Estimates for ideal, clean interfaces

P4/nmm AgLaOS(102) on Pm-3m SrZrO3(110); ML-estimated r²SCAN+rVV10; work of separation 1.23 J/m²